Machine-learning estimates, not calculations

We ran ML-predicted HSE06 on Pt substituting for Ge with a single Cu interstitial as its nearest neighbour in SiGe, ordered as zinc blende (the real alloy is random) (remark: shallow levels aren't counted) and found that its position of the +1/0 level above the VBM is 0.35 eV.

We ran ML-predicted HSE06 on the N_Si-O_C complex in 4H-SiC (P63mc) and found that its E_B (neutral) is 3.01 eV.

We ran ML-estimated HSE06 on the first-neighbour pair formed by a single B atom replacing Al and one Se atom in place of a host O atom in α-Al2O3 (remark: shallow levels aren't counted) and found that its +1/0 ionization level above the VBM is 1.99 eV.

When As on O's site next to Mn on Ga's site in β-Ga2O3 is calculated with ML-estimated HSE06, the binding energy (positive if they attract) (As_O(-1) + Mn_Ga(0) → As_O–Mn_Ga(-1)) is 0.47 eV.

We ran ML-estimated HSE06 on the Fe_Zr-I_O pair in HfZrO4 (Pc) (an ordered alloy) and found that its complex binding energy with E_F at the host's own trapped hole's level is 1.04 eV.

When Fe on Zn's site next to interstitial Li in InGaZnO4 (P2/m) (an ordered alloy) is calculated with ML-HSE06, the binding energy associated with Fe_Zn(0) + Li_i(+1) → Fe_Zn–Li_i(+1) is 0.1 eV.

When Fe substituting for Hf next to a Co interstitial in hafnon, HfSiO4 is calculated with surrogate HSE06 (remark: shallow levels aren't counted), the 0/-1 thermodynamic level (from VBM) is 4.3 eV.

When the Ga_i defect as a nearest neighbour of substitutional Hf on the Ga site in wurtzite GaN is calculated with surrogate HSE06 (remark: shallow levels aren't counted), the transition level for +4/+2 relative to the VBM is 1.52 eV.

We ran ML-HSE06 on an extra, interstitial Cr atom next to an extra, interstitial N atom in monoclinic ZrO2 (P21/c) and found that its equilibrium binding energy at mid-gap is 1.54 eV.

When one Si atom in place of a host O atom paired with a single Ge atom replacing Zn at nearest-neighbour distance in wurtzite ZnO is calculated with ML-predicted HSE06 (remark: shallow levels aren't counted), the (+4/+2) level measured from the valence band maximum is 0.06 eV.

We ran surrogate HSE06 on the As_Si-Li_i complex in silicon (remark: shallow levels aren't counted) and found that its ε(+2/0) referenced to the valence band edge is 0.89 eV.

When substitutional P on the Se sublattice diffusing with a Se vacancy in the +1 charge state in ZnSe (zinc-blende) is calculated with surrogate HSE06, the diffusion barrier is 1.69 eV.

We ran estimated HSE06 on the Cr interstitial directly beside N occupying one O site in baddeleyite-type HfO2 and found that its E_B (neutral) is 2.84 eV.

When the Mg_Mo-Sc_Mo pair in molybdenite (MoS2) (P63/mmc) is calculated with estimated HSE06, the equilibrium binding energy at the conduction band's bottom is -1.68 eV.

When a nearest-neighbor pair of a Na atom at an interstitial site and Zn at a Te site in ZnTe (F-43m) is calculated with estimated HSE06, the reaction energy gain for Zn_Te(+1) + Na_i(+1) + 2 e⁻ → Zn_Te–Na_i(0) is 0.16 eV.

When the first-neighbour pair formed by Se substituting for S and the Re_W substitutional defect in 2H-WS2 (P63/mmc) is calculated with ML-estimated HSE06 (remark: shallow levels aren't counted), the position of the 0/-1 level above the VBM is 1.5 eV.

We ran surrogate HSE06 on a nearest-neighbor pair of a K_Ti substitution and Ag at a Ti site in anatase TiO2 (I41/amd) (remark: shallow levels aren't counted) and found that its position of the -1/-2 level above the VBM is 1.31 eV.

When the In_Ge-Cu_i pair in germanium is calculated with ML-predicted HSE06, the binding energy with pair and constituents neutral is 1.12 eV.

We ran ML-predicted HSE06 on migration of interstitial Nb in GaSb (F-43m) (zinc-blende, charge +2) and found that its activation energy for migration is 1.62 eV.

We ran ML-predicted HSE06 on Se on the P site beside substitutional Mo on the In sublattice in zinc-blende InP and found that its energy lowering upon pairing, Mo_In(-1) + Se_P(+1) → Mo_In–Se_P(0) is 0.69 eV.

When Zr_B bound to a nearest-neighbour B vacancy in the 0 charge state in BAs (F-43m) (zinc-blende) is calculated with ML-r2SCAN, the migration barrier is 3.79 eV.

We ran ML-predicted HSE06 on Be on La's site next to S on O's site in A-type La2O3 (remark: shallow levels aren't counted) and found that its -1/-3 thermodynamic level (from VBM) is 5.12 eV.

We ran ML-estimated HSE06 on a vacancy on the As sublattice next to Mn at an interstitial site in zinc-blende GaAs (F-43m) and found that its neutral-state association energy is 2.04 eV.

When the first-neighbour pair formed by substitutional P on the B site and the O interstitial in hexagonal BN is calculated with surrogate HSE06, the binding energy of the -1 complex is 3.79 eV.

When one C atom in place of a host Mg atom as a nearest neighbour of Te occupying one O site in B1 MgO is calculated with ML-HSE06, the binding energy of the +6 complex is 0.54 eV.

We ran ML-HSE06 on the N-on-P substitution with As at a site normally held by Ga as its nearest neighbour in zinc-blende GaP (remark: shallow levels aren't counted) and found that its transition level above valence band (+2/+1) is 0.38 eV.

We ran estimated HSE06 on a single H interstitial adjacent to the Fe interstitial in α-quartz SiO2 and found that its energy gain upon Fe_i(+2) + H_i(+1) → Fe_i–H_i(+3) is -1.9 eV.

We ran ML-predicted HSE06 on a nearest-neighbor pair of W in place of one Ge atom and Ti replacing a Ge atom in argutite (GeO2) (remark: shallow levels aren't counted) and found that its transition level for +1/0 relative to the VBM is 3.29 eV.

When vacancy-mediated Zr diffusion in TaC (Fm-3m) (rock-salt, on Ta's site, paired with a vacancy of Ta) is calculated with ML-r2SCAN, the migration enthalpy is 4.93 eV.

When the first-neighbour pair formed by Sc occupying one Sn site and substitutional Ta on the Sn site in rutile SnO2 is calculated with surrogate HSE06 (remark: shallow levels aren't counted), the transition level above valence band (+1/0) is 0.42 eV.

When the P_Al-Ni_i complex in w-AlN is calculated with ML-estimated HSE06 (remark: shallow levels aren't counted), the ε(+2/0) measured down from the conduction band edge is 2 eV.

When the Pd_C–V_C complex with charge 0 in C (Fd-3m) (diamond-cubic) is calculated with ML-r2SCAN, the migration energy is 8.47 eV.